orthorhombic Al2Mo3O12, vanadium substitutional on Mo / ML-DD-RSH-CAM (remark: further charges may be stable) / trap level Et − Ev (0/-1): 3.30 eV
Y2O2S (P-3m1), N on O's site / ML-HSE06 (remark: further charges may be stable) / trap level Et − Ev (0/-1): 1.12 eV
BaSb2O6 (P-31m, no. 162), C substitutional on O / ML-HSE06 (remark: further charges may be stable) / trap level Et − Ev (0/-1): 4.01 eV
Ca2SiO4 (C2/c, no. 15), Si antisite on the Ca site / ML-DD-RSH-CAM (remark: further charges may be stable) / trap level Et − Ev (0/-1): 6.91 eV
MoSeS (P63mc), Ti on Mo's site / ML-r²SCAN+rVV10 with HSE06 band edges (remark: further charges may be stable) / trap level Et − Ev (0/-1): 0.16 eV
CaAu2O4 (I41/a, no. 88), F substitutional on O / ML-HSE06 (remark: further charges may be stable) / trap level Et − Ev (0/-1): 2.73 eV
olivine-type Mg2SnS4, Sn antisite on the S site / ML-r²SCAN with HSE06 band edges (remark: further charges may be stable) / trap level Et − Ev (0/-1): 2.53 eV
YScO3 (R3c, no. 161), N substitutional on O / ML-r²SCAN with HSE06 band edges (remark: further charges may be stable) / trap level Et − Ev (0/-1): 2.25 eV
Os2Si3 (Pbcn, no. 60), Ga substitutional on Si / ML-HSE06 (remark: further charges may be stable) / trap level Et − Ev (0/-1): 0.00 eV
Ca2Si (Pnma), Li on Ca's site / ML-r²SCAN with HSE06 band edges (remark: further charges may be stable) / trap level Et − Ev (0/-1): 0.00 eV
MgSnSb2 (I-42d, no. 122), C substitutional on Sb / ML-r²SCAN+rVV10 with HSE06 band edges (remark: further charges may be stable) / trap level Et − Ev (0/-1): 0.00 eV
KNdS2 (R-3m, no. 166), Zr substitutional on Nd / ML-r²SCAN+rVV10 with HSE06 band edges (remark: further charges may be stable; 4f levels left out) / trap level Et − Ev (0/-1): 3.14 eV
Ca2LaNbO6 (Pc), Co on Nb's site / ML-r²SCAN with HSE06 band edges (remark: further charges may be stable) / trap level Et − Ev (0/-1): 1.46 eV
Bi6HfO8(NbO4)2 (C2, no. 5), interstitial O / ML-r²SCAN with HSE06 band edges (remark: further charges may be stable) / trap level Et − Ev (0/-1): 1.11 eV
Cu2ZnGeSe2S2 (Pmn21, no. 31), Cr substitutional on Zn / ML-r²SCAN with HSE06 band edges (remark: further charges may be stable) / trap level Et − Ev (0/-1): 1.28 eV
Cu2BeSnS4 (I-4, no. 82), Mn substitutional on Sn / ML-r²SCAN with HSE06 band edges (remark: further charges may be stable) / trap level Et − Ev (0/-1): 0.75 eV
CaF2 (P42/mnm, no. 136), interstitial F / ML-r²SCAN with HSE06 band edges (remark: further charges may be stable) / trap level Et − Ev (0/-1): 2.45 eV
MgAs4 (P41212), Sn on As's site / ML-DD-RSH-CAM (remark: further charges may be stable) / trap level Et − Ev (0/-1): 0.27 eV
MnC2O4 (P21/c, no. 14), vacant C site / ML-r²SCAN with HSE06 band edges (remark: further charges may be stable) / trap level Et − Ev (0/-1): 2.09 eV
CsSCN (R3m, no. 160), interstitial H / ML-r²SCAN+rVV10 with HSE06 band edges (remark: further charges may be stable) / trap level Et − Ev (0/-1): 2.76 eV
BaAs2 (Pc, no. 7), interstitial H / ML-HSE06 (remark: further charges may be stable) / trap level Et − Ev (0/-1): 0.73 eV
Ba3Al2F12 (Pnnm, no. 58), Mg substitutional on Al / ML-DD-RSH-CAM (remark: further charges may be stable) / trap level Et − Ev (0/-1): 3.86 eV
VRuAs (F-43m, no. 216), Sn substitutional on As / ML-r²SCAN with HSE06 band edges (remark: further charges may be stable) / trap level Et − Ev (0/-1): 0.00 eV
Zn2SiO4 (Pnma), Te on O's site / ML-r²SCAN with HSE06 band edges (remark: further charges may be stable) / trap level Et − Ev (0/-1): 4.88 eV
Cu3ScTe3 (Imm2, no. 44), Te antisite on the Sc site / ML-r²SCAN with HSE06 band edges (remark: further charges may be stable) / trap level Et − Ev (0/-1): 0.36 eV
NaTaO3 (R-3c, no. 167), interstitial O / ML-r²SCAN with HSE06 band edges (remark: further charges may be stable) / trap level Et − Ev (0/-1): 2.52 eV
γ-Sr2GeSe4, N substitutional on Se / ML-HSE06 (remark: further charges may be stable) / trap level Et − Ev (0/-1): 0.81 eV
ErVO4 (I41/amd, no. 141), vacant vanadium site / ML-r²SCAN with HSE06 band edges (remark: further charges may be stable; 4f levels left out) / trap level Et − Ev (0/-1): 3.08 eV
Zn5Te3Se2 (C2), Zn vacancy / ML-DD-RSH-CAM (remark: further charges may be stable) / trap level Et − Ev (0/-1): 0.46 eV
melilite-type Ba2MgSi2O7, Ir substitutional on Mg / ML-HSE06 (remark: further charges may be stable) / trap level Et − Ev (0/-1): 5.30 eV
CsAuS2 (P4/mbm, no. 127), S antisite on the Cs site / ML-DD-RSH-CAM (remark: further charges may be stable) / trap level Et − Ev (0/-1): 1.48 eV